Estimates for ideal, clean interfaces

Calculations on trigonal CaMg₂N₂ (0001) with a cubic FeNi₃ (100) overlayer with estimated r2SCAN+rVV10 (remark: this method failed a lab check: work of separation) yield a work of separation per unit area of 1.35 J/m2. With estimated r2SCAN+rVV10, we obtain for tetragonal Ni₂B (110) with a cubic LaRu₂ (111) overlayer a work of separation per unit area of 3.25 J/m2. With estimated r2SCAN+rVV10, we obtain for Ag (111) on a TiSi₂ (010) (C54 structure) substrate (remark: this method has passed no lab check, and failed one on pairs that react) an interface separation energy of 2.13 J/m2. Calculations on cubic MgS (100) with a cubic ZnTe (110) overlayer with estimated r2SCAN+rVV10 yield a work of separation per unit area of 0.23 J/m2. Calculations on Fm-3m Pt(110) on Pnnm Ti2Se(100) with estimated r2SCAN+rVV10 yield a work of separation per unit area of 5.09 J/m2. Calculations on orthorhombic RuAl₂ (001) with a cubic Au (110) overlayer with estimated r2SCAN+rVV10 (remark: this method failed a lab check: work of separation) yield a work of separation per unit area of 2.79 J/m2. Calculations on tetragonal Ba₂ZrS₄ (001) with an orthorhombic Sb₂S₃ (100) overlayer with estimated r2SCAN+rVV10 yield a work of separation per unit area of 0.36 J/m2. With estimated r2SCAN+rVV10, we obtain for SiC (100) (F4̄3m) with a cubic LaSe (100) overlayer (remark: this method failed a lab check: work of separation) a work of separation per unit area of 3.39 J/m2. Calculations on orthorhombic GeAsSe (001) with a tetragonal MoB (001) overlayer with estimated r2SCAN+rVV10 (remark: this method failed a lab check: work of separation) yield a work of separation per unit area of 0.92 J/m2. With estimated r2SCAN+rVV10, we obtain for rhombohedral RbErO₂ (101̄4) with a GaSe (0001) (P6₃/mmc) overlayer a work of separation per unit area of 0.32 J/m2. With estimated r2SCAN+rVV10, we obtain for Fm-3m GeTe(111) on Fd-3m Ge(110) a work of separation per unit area of 0.84 J/m2. Calculations on cubic RbCaF₃ (100) with a cubic GaN (110) overlayer with estimated r2SCAN+rVV10 yield a work of separation per unit area of 1.12 J/m2. With estimated r2SCAN+rVV10, we obtain for F-43m GaSb(111)B on F-43m CdSe(111)A a work of separation per unit area of 1.39 J/m2. Calculations on hexagonal ThNi₂ (0001) with a W (110) (Im3̄m) overlayer with estimated r2SCAN+rVV10 yield a work of separation per unit area of 4.87 J/m2. With estimated r2SCAN+rVV10, we obtain for triclinic CaGe₂O₅ (100) with a tetragonal In (110) overlayer (remark: this method failed a lab check: work of separation) a work of separation per unit area of 1.1 J/m2. With estimated r2SCAN+rVV10, we obtain for Nb (110) on a VN (110) (rock salt structure) substrate (remark: this method has passed no lab check, and failed one on pairs that react) an interface separation energy of 4.3 J/m2. Calculations on orthorhombic CaBr₂ (010) with a tetragonal Si₃Ge (112) [diamond structure (110)] overlayer with estimated r2SCAN+rVV10 yield a work of separation per unit area of 0.57 J/m2. With estimated r2SCAN+rVV10, we obtain for trigonal CaMg₂N₂ (101̄1) with a tetragonal CdGeAs₂ (110) overlayer a work of separation per unit area of 0.61 J/m2. Calculations on tetragonal Pd₄Se (001) with a hexagonal Ti₂AlC (0001) overlayer with estimated r2SCAN+rVV10 yield a work of separation per unit area of 5.05 J/m2. With estimated r2SCAN+rVV10, we obtain for trigonal Hf₂N₂S (011̄1) with a cubic KF (100) overlayer a work of separation per unit area of 0.54 J/m2. Calculations on Pbcm CaNb2O4(010) on P63/mmc K3P(10-10) with estimated r2SCAN+rVV10 yield a work of separation per unit area of 0.77 J/m2. Calculations on Ga (010) on a Ta₂C (011̄2) (anti-CdI2 structure) substrate with estimated r2SCAN+rVV10 (remark: this method has passed no lab check, and failed one on pairs that react) yield an interface separation energy of 3.48 J/m2. With estimated r2SCAN+rVV10, we obtain for trigonal Ta₂C (011̄1) with an orthorhombic Nb₂B₃ (010) overlayer a work of separation per unit area of 4.65 J/m2. With estimated r2SCAN+rVV10, we obtain for cubic LiI (110) with a tetragonal Ni₃P (100) overlayer (remark: this method failed a lab check: work of separation) a work of separation per unit area of 0.82 J/m2. Calculations on cubic LiI (111) with a rhombohedral Al₄C₃ (0001) overlayer with estimated r2SCAN+rVV10 yield a work of separation per unit area of 0.37 J/m2. With estimated r2SCAN+rVV10, we obtain for cubic Cu₃NbSe₄ (100) with a cubic ScSb (100) overlayer (remark: this method failed a lab check: work of separation) a work of separation per unit area of 0.99 J/m2. Calculations on TiO₂ (110) (P4₂/mnm) with an orthorhombic V₆Si₅ (011) overlayer with estimated r2SCAN+rVV10 (remark: this method failed a lab check: work of separation) yield a work of separation per unit area of 1.57 J/m2. Calculations on tetragonal TiGa₃ (112) with a tetragonal PdHg (101) overlayer with estimated r2SCAN+rVV10 yield a work of separation per unit area of 2.14 J/m2. Calculations on I4/mcm Mo2B(001) on P21/m ZrTe3(001) with estimated r2SCAN+rVV10 yield a work of separation per unit area of 2.55 J/m2. Calculations on P63/mmc Hf(10-10) on P-3m1 HfTe2(0001) with estimated r2SCAN+rVV10 yield a work of separation per unit area of 1.53 J/m2. With estimated r2SCAN+rVV10, we obtain for cubic LuNiSb (110) with a tetragonal AgGaTe₂ (110) overlayer a work of separation per unit area of 1.75 J/m2. With estimated r2SCAN+rVV10, we obtain for P6/mmm LaGa2(0001) on Pm-3m ScRh3(111) a work of separation per unit area of 3.54 J/m2.